Approximate values from a learned model (not first-principles results)

Task: estimate the ML-r2SCAN result for Bi1 Sn1 Zn3 (No. 11).
Answer: estimated band gap 0.00 eV